β-Al1.25Ga0.75O3/β-Al0.75Ga1.25O3 on β-Al0.25In0.25Ga1.5O3(010) by an ML model of a dielectric-dependent hybrid + SOC (remark: this method failed a lab check) → barrier height for holes going from β-Al$_{1.25}$Ga$_{0.75}$O$_{3}$ to β-Al$_{0.75}$Ga$_{1.25}$O$_{3}$ -0.09 eV
K$_{5}$P$_{3}$O$_{10}$ (space group P-1, No. 2), (010) face, from the bulk band edges by ML-r²SCAN+rVV10 → valence band maximum below the vacuum level 4.84 eV
TaFeBi (space group Pnma, No. 62) by ML-r²SCAN → estimated energy band gap 0.00 eV
BiZrO$_{4}$ (space group Cmmm, No. 65) by ML-HSE → estimated energy band gap 0.00 eV
interface of In$_{0.1875}$Al$_{0.125}$Ga$_{0.6875}$As$_{0.625}$P$_{0.375}$ with AlAs on a (001) In$_{0.625}$Ga$_{0.375}$P substrate by ML-HSE06 + SOC (remark: this method failed a lab check) → barrier height for electrons going from In$_{0.1875}$Al$_{0.125}$Ga$_{0.6875}$As$_{0.625}$P$_{0.375}$ to AlAs 0.04 eV
Fr$_{2}$KCd$_{2}$Br$_{7}$ (space group I4/mmm, No. 139) by ML-r²SCAN+rVV10 → conduction-band effective mass 0.33 m_e
Sr$_{4}$MgAg$_{3}$ (space group Pmm2, No. 25), (100) face by ML-r²SCAN → work function φ 2.69 eV
ordered Mg$_{0.5}$Hg$_{0.5}$GeP$_{2}$ (space group I-4, No. 82), (100) face by ML-r²SCAN → surface formation energy 0.78 J/m^2
PaTa$_{2}$B$_{3}$O$_{12}$ (space group C2/c, No. 15) by ML-HSE → high-frequency dielectric constant 4.41
KLa$_{3}$Cr$_{2}$O$_{8}$(OH)$_{6}$ (space group P1, No. 1) by ML-HSE → estimated energy band gap 4.12 eV
CsRe$_{2}$F$_{6}$ (space group Fd-3m, No. 227) by ML-r²SCAN+U (remark: without LO-TO splitting) → highest phonon wavenumber at q = 0 (without LO–TO splitting) 616 cm⁻¹
In in Mo at 900 K by ML-r²SCAN → segregation free energy at grain boundaries (ΔF$_{seg}$) -0.89 eV
Sr2UCu2SnTe7 (space group C2/m) by ML-r²SCAN+rVV10 → conduction-band effective mass 4.7 m_e
Sc$_{2}$MnCo$_{4}$Ge$_{4}$Ru (space group Cmmm, No. 65) by ML-GGA-PBEsol → formation enthalpy -0.49 eV per atom
melt-quenched amorphous boron aluminum silicon strontium oxide (B$_{0.38}$Al$_{0.32}$Si$_{0.23}$Sr$_{0.07}$O$_{1.58}$) by ML-r²SCAN+rVV10 (remark: a learned potential made the glass) → elastic modulus 60 GPa
Y$_{8}$ScInS$_{14}$ (space group Cm, No. 8) by ML-r²SCAN+D4 → estimated energy band gap 1.25 eV
P63/mmc NbSe2(0001) on R-3m Ba3As2O8(01-12) by ML-r²SCAN+rVV10 (remark: this method failed a lab check) → work of separation W$_{sep}$ 0.32 J/m^2
Re3W on amorphous ZrO2 by ML-r²SCAN (remark: a learned potential made the glass; this method failed a lab check) → eWF 4.20 eV
Mn$_{2}$H (space group Pnnm, No. 58), (210) face by ML-r²SCAN → surface formation energy 1.32 J/m^2
Nb$_{3}$Sb$_{2}$Te$_{5}$ (space group I-43m, No. 217), neutral V$_{\mathrm{Te}}$, Te-rich growth conditions by ML-r²SCAN+rVV10 → E$_{f}$ 3.36 eV
Na$_{3}$MoO$_{3}$N (space group Pmn2$_{1}$, No. 31) by ML-r²SCAN (remark: without LO-TO splitting) → highest phonon wavenumber at q = 0 (without LO–TO splitting) 1001 cm⁻¹
interface of GaSb with Al$_{0.375}$In$_{0.625}$P on a (110) GaSb substrate by ML-HSE06 + SOC (remark: this method failed a lab check) → barrier height for electrons going from GaSb to In$_{0.625}$Al$_{0.375}$P -0.38 eV
melt-quenched amorphous silicon aluminum strontium yttrium oxide (Si$_{0.48}$Al$_{0.45}$Sr$_{0.04}$Y$_{0.03}$O$_{1.72}$) by ML-r²SCAN (remark: a learned potential made the glass) → estimated E$_{gap}$ (incl. tail states) 4.51 eV
Mg23V2Cd6O40 (space group I4122) by ML-r²SCAN+U (remark: without LO-TO splitting) → highest phonon wavenumber at q = 0 (without LO–TO splitting) 772 cm⁻¹
TaB$_{2}$ (10-12) (P6/mmm) on a ZnSe (110) (F-43m) substrate by ML-r²SCAN+rVV10 with HSE06 band edges (remark: this method failed a lab check) → n-type Schottky barrier height 0.65 eV
LaCoSi (space group P4/nmm, No. 129), (001) face by an ML model of the study of adsorption in HSE06 (starting from r²SCAN's structures) → energy of hydrogen adsorption with the Heyd–Scuseria–Ernzerhof (HSE06) functional -0.30 eV
Fr$_{3}$Ag$_{2}$F$_{6}$ (space group I4/mmm, No. 139) by ML-r²SCAN → shear modulus of elasticity 13.9 GPa
Ba$_{3}$Zn$_{2}$O$_{5}$ (space group Pbca, No. 61), temperature: 300 by ML-r²SCAN → κ$_{L}$ (avg., isotopically pure, 300 K, r2SCAN-BTE) 1.65 W/mK
Ir$_{2}$P (110) (Fm-3m) covered by Ti (10-11) (P6$_{3}$/mmc) by ML-r²SCAN+rVV10 (remark: this method failed a lab check) → work of separation W$_{sep}$ 5.60 J/m^2
interface of Al$_{0.9375}$In$_{0.0625}$Sb with Al$_{0.1875}$In$_{0.8125}$As on a (001) Si$_{0.75}$Ge$_{0.25}$ substrate by ML-HSE06 + SOC (remark: this method failed a lab check) → barrier height for electrons going from In$_{0.0625}$Al$_{0.9375}$Sb to In$_{0.8125}$Al$_{0.1875}$As -0.19 eV
SrSeO$_{3}$ (space group P2$_{1}$/m, No. 11) by ML-HSE → high-frequency dielectric constant 3.15
Cu$_{2}$MgSnTe$_{4}$ (space group I-42m, No. 121) by ML-r²SCAN → r2SCAN-calculated ε$_{inf}$ 11.9